Estimates, from a fitted model

ML-estimated fundamental gap [eV]:
NaNi$_{2}$ScBr$_{2}$O$_{3}$ is 2.74
KB$_{3}$S$_{5}$ is 3.35
Lu$_{0.19}$Ce$_{0.81}$VO$_{4}$ is 1.95
Cs2As2PdSe6 is 1.29
IrBrO is 1.65
LiCl$_{0.03}$I$_{0.97}$ is 6.02
cerium diphosphide is 0.59
PbS$_{0.9965}$I$_{0.0035}$ is 0.40